Approximate values from a learned model for known or invented materials:

According to ML-r2SCAN meta-GGA, Sc2CoIr in P4/mmm, tetragonal has a predicted band gap of 0.0 eV.
At the ML-r2SCAN+rVV10 level, Fr2Hg2S3 in C2/m shows an electron band mass of 0.4 m_e.